Estimates, from a fitted model

Columns: ML-estimated refractive index n; ML-estimated coefficient of thermal conductivity [W/(m K)]; ML-estimated highest zone-center phonon frequency [wavenumbers]; ML-estimated band gap [eV]; ML-estimated volume per atom [Å³]
Dy2S3O12 | 1.58 2.7 1300 7.06 14.52
VBaClF6 | 1.62 1.3 720 3.11 15.91
ZnP2F12 | 1.32 1.4 1000 9.52 12.94
ZrBr4 | 1.98 0.9 290 3.69 33.3
Fe3Al2Ge3O12 | 1.92 4.1 870 2.89 10.03
Sb2O2(S2O5)(SO3)2 | 1.78 2.1 1200 4.72 14.95
Y2SrGe2O8 | 1.80 2.5 830 5.14 14.23
TiVCsO5 | 2.04 1.8 980 2.50 15.83
PrGdFe2O6 | 2.37 3.7 660 2.01 11.84
Sb3S4Br | 3.43 1.0 320 1.74 25.5
Mg2K2Se3O12 | 1.60 2.0 980 5.11 14.30
AlRbSe2 | 2.00 1.2 410 3.53 30.7
BaCa2OSb2Sr | 2.90 1.1 300 1.20 28.8
Sn0.89Ge0.11S | 3.63 0.9 310 1.21 24.4
H4PbNCl3 | 1.88 0.73 2200 4.05 16.41
Hf0.9Y0.1O1.9 | 2.13 3.2 760 5.79 11.62